Estimated by a model fitted to DFT

Calculations on a film of R-3c Al2O3(0001) on I4122 CdAs2(100) with estimated r2SCAN+rVV10 yield a work of separation of 1.03 J/m². With estimated r2SCAN+rVV10, we obtain for a film of Pnma NdScO3(001) on P213 ZrOS(110) a work of separation of 2 J/m². With estimated r2SCAN+rVV10, we obtain for Pnma PtSi(011) on Pm-3m KZnF3(110) (remark: this method failed a lab check: work of separation) a work of separation of 0.91 J/m². With estimated r2SCAN+rVV10, we obtain for Immm Nb3B4(001) on Pa-3 MgSe2(100) (remark: this method failed a lab check: work of separation) a work of separation of 2.71 J/m². Calculations on a film of P6/mmm NbB2(10-11) on Pnma CaTiO3(100) with estimated r2SCAN+rVV10 (remark: this method failed a lab check: work of separation) yield a work of separation of 1.18 J/m². With estimated r2SCAN+rVV10, we obtain for a film of P4/nmm WO3(001) on Pnma SrHfO3(101) a work of separation of 0.54 J/m². With estimated r2SCAN+rVV10, we obtain for a film of I4/mmm TiAl3(112) on P63/mmc Li3As(0001) (remark: this method failed a lab check: work of separation) a work of separation of 0.94 J/m². With estimated r2SCAN+rVV10, we obtain for Fd-3m LuRh2(111) on F-43m HfPdSn(100) (remark: this method failed a lab check: work of separation) a work of separation of 3.63 J/m². Calculations on a film of P6222 TaGe2(10-11) on C2/m CoGe(110) with estimated r2SCAN+rVV10 yield a work of separation of 3.07 J/m². With estimated r2SCAN+rVV10, we obtain for Cmcm ScGe(001) on P4/mbm Hf3Ge2(111) a work of separation of 2.81 J/m². With estimated r2SCAN+rVV10, we obtain for a film of I4/m Ba2CaWO6(101) on P-3m1 SnSe2(0001) a work of separation of 0.51 J/m². With estimated r2SCAN+rVV10, we obtain for a film of Cmcm SrSn(111) on Im-3m W(110) a work of separation of 2.43 J/m². Calculations on a film of P63/mmc C(0001) on I-42d AgAlTe2(101) with estimated r2SCAN+rVV10 (remark: this method failed a lab check: work of separation) yield a work of separation of 0.25 J/m². Calculations on Pm-3m Ti3AlC(100) on Fm-3m SrO(100) with estimated r2SCAN+rVV10 (remark: this method failed a lab check: work of separation) yield a work of separation of 1.23 J/m². With estimated r2SCAN+rVV10, we obtain for a film of Pnma Cr3C(001) on Pnma BaBr2(101) (remark: this method failed a lab check: work of separation) a work of separation of 0.91 J/m². With estimated r2SCAN+rVV10, we obtain for a film of Pm-3n V3Sb(110) on Fm-3m YSe(100) a work of separation of 2.53 J/m². Calculations on V-terminated V2AlC(0001) (211 MAX type) covered by La(111) with estimated r2SCAN+rVV10 (remark: this method has passed no lab check, and failed one on pairs that react) yield a work of separation of 2.99 J/m². With estimated r2SCAN+rVV10, we obtain for a film of C2/m Lu2Si2O7(010) on I-42d AgGaSe2(110) a work of separation of 0.93 J/m². Calculations on Mo2N(101) (anti-anatase type) covered by RuAl(110) with estimated r2SCAN+rVV10 (remark: this method has passed no lab check, and failed one on pairs that react) yield a work of separation of 3.98 J/m². With estimated r2SCAN+rVV10, we obtain for a film of R-3m Ba3V2O8(0001) on F-43m AlAs(110) a work of separation of 0.39 J/m². Calculations on YAlO3(100) (orthorhombic perovskite type) covered by CuPd(110) with estimated r2SCAN+rVV10 (remark: this method failed a lab check: a work of adhesion's change between two substrates) yield a work of separation of 1.33 J/m². Calculations on a film of I4/mcm CuAl2(101) on Pnma TcP3(100) with estimated r2SCAN+rVV10 (remark: this method failed a lab check: work of separation) yield a work of separation of 2.02 J/m². Calculations on a film of Pnma Fe3C(110) on I41/amd Sn(110) with estimated r2SCAN+rVV10 yield a work of separation of 2.11 J/m². With estimated r2SCAN+rVV10, we obtain for a film of Pm-3m VTc(100) on P3221 SiO2(10-11) (remark: this method failed a lab check: work of separation) a work of separation of 2.99 J/m². Calculations on a film of P63/mmc Re(0001) on P63/mmc MnSb(10-10) with estimated r2SCAN+rVV10 yield a work of separation of 2.66 J/m². With estimated r2SCAN+rVV10, we obtain for a film of Pm-3m NbO(100) on Fd-3m Ge(100) (remark: this method failed a lab check: work of separation) a work of separation of 3.22 J/m². With estimated r2SCAN+rVV10, we obtain for a film of P-3m1 ZrSe2(0001) on Fm-3m BaS(100) a work of separation of 0.4 J/m². Calculations on Pm-3m FeRh(100) on Pm-3m BaSnO3(100) with estimated r2SCAN+rVV10 (remark: this method failed a lab check: work of separation) yield a work of separation of 3.27 J/m². Calculations on a film of P4/mmm NbIr(101) on Pm-3m CsAu(110) with estimated r2SCAN+rVV10 (remark: this method failed a lab check: work of separation) yield a work of separation of 1.37 J/m². With estimated r2SCAN+rVV10, we obtain for a film of Pm-3m RuAl(110) on Fm-3m Al(100) a work of separation of 4.05 J/m². With estimated r2SCAN+rVV10, we obtain for a film of Fm-3m PaAs(100) on F-43m BN(100) (remark: this method failed a lab check: work of separation) a work of separation of 2.34 J/m². With estimated r2SCAN+rVV10, we obtain for a film of I4/mmm NbGa3(101) on Pm-3m SrTl(111) a work of separation of 1.99 J/m².